These calculated values have been blurred a little, so none is exact

compound  system  functional  remark  result
elemental silicon  Pd_Si-H_i associate  approximate HSE06  -  transition level ε(0/-1) measured from the VBM 1.19 eV
m-hafnium(IV) oxide  N_O  approximate HSE06  N_O(+5) may not be converged  transition level ε(+5/+4) measured from the VBM 0.47 eV